Values estimated by a neural network

Within ML-r2SCAN+rVV10, melt-quenched amorphous SiO2-Bi2O3-GeO2 (molar ratio 67.1:19.8:13.2) (remark: a learned potential made the glass) is found to have an energy of formation of -2.35 eV per atom. Within ML-r2SCAN+rVV10, melt-quenched amorphous Si0.94B0.06O1.43N0.36 (remark: a learned potential made the glass) is found to have an energy of formation of -2.48 eV per atom. melt-quenched amorphous Sb57S21Si12Nb10 was studied in ML-r2SCAN+rVV10 (remark: a learned potential made the glass), where its energy of formation equals -0.12 eV per atom. Within ML-r2SCAN+rVV10, melt-quenched amorphous Ta2O5-GeO2-HfO2 (molar ratio 21.2:40:38.8) (remark: a learned potential made the glass) is found to have an energy of formation of -2.80 eV per atom.